Machine-learning estimates (not calculations).

1L-ZrNCl in contact with RuAl(110) was studied in ML-r²SCAN+rVV10, where its unrelaxed work of separation equals 0.37 J/m².
Within ML-r²SCAN+rVV10, monoclinic Bi9CaBa18As7 in #8 is found to have a formation energy of -1.21 eV per atom.
MnSi/SiGe(110) was studied in ML-r2SCAN meta-GGA, where its interface energy equals 2.16 J/m².
tetragonal Sn4AgCu3Sc2 in #115 was studied in ML-r2SCAN meta-GGA, where its estimated band gap equals 0.00 eV.
Within ML-r²SCAN+rVV10, monoclinic AgBaSiTe3 in #7 is found to have a mean lattice thermal conductivity with one isotope of each element at 300 K by the Boltzmann equation in r2SCAN of 0.39 W/(m K).
Within ML-HSE06 hybrid DFT, orthorhombic ordered Sr3Si0.5Ge0.5O in #44 is found to have an estimated band gap of 0.68 eV.
bilayer GeBr2 was studied in ML-r²SCAN+rVV10 (remark: this method failed a lab check), where its work of separation equals 0.206 J/m².
Within ML-r2SCAN meta-GGA, glassy Ti0.45Si0.38Y0.17O1.721N0.13 (remark: a learned potential made the glass) is found to have a formation energy of -2.97 eV/atom.
Within ML-r2SCAN meta-GGA, Ba2Al8P13 in Pm is found to have a shear modulus of 38.5 GPa.
A (2 1 0) slab of tetragonal MoV4C4 in #87 was studied in an ML model of the study of adsorption in HSE06 (starting from r²SCAN's structures), where its adsorption energy of O by HSE06 equals -0.87 eV.
orthorhombic CaGeWO6 in #33 was studied in ML-HSE06 hybrid DFT, where its estimated band gap equals 4.39 eV.
orthorhombic NiRb2As2 in #63 (at a temperature of 300 K) was studied in ML-r²SCAN+rVV10, where its isotopically pure lattice thermal conductivity equals 0.95 W/(m K).